Compound, Symmetry, System, Theory, Remark, Result
CuInP2Se6, R3, "missing P atom (V_{P}), at the allowed chemical potentials that minimize its formation energy", ML-r²SCAN+rVV10 with HSE06 band edges, further charges may be stable, charge-state +2 formation energy (EF at the VB maximum) 0.7 eV
Nd3CBi, Pm-3m, -, ML-r2SCAN meta-GGA, -, RMS Fermi velocity 5.4 ×10⁵ m/s